# Values estimated by a neural network for known or invented materials (not calculations)

Sc23Sb3N3 (space group P4mm, #99) by ML-DFT (r2SCAN) -> formation energy -0.7 eV per atom
Fm-3m ZrC(100)/Fm-3m ScAs(100) stack by ML-r²SCAN+rVV10 (remark: this method failed a lab check) -> work of separation 1.3 J/m²
I-42m Ag2BaGeS4(100)/P-3m1 MgI2(0001) stack by ML-r²SCAN+rVV10 (remark: this method failed a lab check) -> work of separation 0.2 J/m²
AuGa (space group Pm-3m) by ML-DFT (r2SCAN) -> formation energy 0.0 eV per atom
Pb4NiCs (space group I4/mcm, #140) by ML-DFT (r2SCAN) -> shear modulus 10 GPa
Ca2N on Si(001) by ML-DFT (r2SCAN) -> interface energy 0.0 J/m²
TaCuO3F (space group P-1, #2), at a temperature of 300 K by ML-DFT (r2SCAN) -> isotopically pure lattice thermal conductivity 7 W/(m K)
MoCu2O4 (space group C2/c, #15) by ML-r²SCAN+rVV10 (remark: without LO-TO splitting) -> highest zone-center phonon 841 cm⁻¹